This document contains no calculations or measurements, only machine-learned estimates of what each named method would give. Some random noise has been added.

With surrogate HSE06, the binding energy (neutral defects, energy released on pairing) for Te_O-Pdᵢ in B4 zinc oxide is 0.2 eV.
[surrogate r²SCAN] The relaxed film-substrate work of separation for tungsten(110) bonded to aluminum fluoride (01-12) with 11.1 hydrogen atoms per square nanometre in between (remark: not checked against measurements) is about 0.2 J/m^2.
We consider a complex of P substituting for N and interstitial Na in wurtzite aluminum nitride, for which the surrogate HSE06 binding energy for neutral pair from neutral constituents (energy released on pairing) is 1.14 eV.
In the surrogate r2SCAN+rVV10 description of the rhodium(111)/lithium fluoride (110) boundary decorated with 6.4e14 atoms/cm² of boron (remark: this method failed a lab check: a work of adhesion's change between two substrates), the film-substrate work of separation (including relaxation, with the impurity remaining on the surface where it is more stable) is 1.2 J/m^2.
Surrogate HSE06 predicts the binding energy (positive if they attract) (between neutral defects) for a Sb–Sc defect pair (Sb_Si–Sc_i) in diamond cubic silicon (Fd-3m) to be 0.6 eV.
Note on a nearest-neighbor Ag_i–In_Ge pair in zinc-blende Si0.5Ge0.5 (an ordered alloy): pair binding energy for neutral pair from neutral constituents (energy cost of separating the pair) with surrogate HSE06 is about 1.37 eV.
Within surrogate r²SCAN, the dopant segregation energy (positive if the dopant prefers the semiconductor interior to every interface site) for the lanthanum monosilicide (FeB type)/germanium(100) interface with an extra silver atom between lattice sites (remark: an idealized interface) comes to -2.7 eV.
As for interstitial fluorine placed at the CaGe (CrB type)-on-silicon(110) interface (remark: an idealized interface), the segregation energy (final minus initial energy as the dopant leaves the semiconductor interior for the best interface site) with surrogate r²SCAN comes out at -3.5 eV.
Note that the surrogate r²SCAN relaxed work of separation for zinc(0001)/rutile-structured titanium dioxide (110) with carbon at a dose of 9.1e14 cm^-2 between film and substrate (remark: not checked against measurements) is 1.0 J/m^2.
For reference, the surrogate r2SCAN+rVV10 work of separation for the interface between gold(111) and tungsten trioxide (001) containing 1/4 ML of manganese (remark: this method failed a lab check: a work of adhesion's change between two substrates) is 1.15 J/m^2.
Entry for the (Sn_Zn–S_i) defect complex in ZnTe: surrogate HSE06 complex binding energy for neutral defects (positive if bound) = about 2.0 eV.
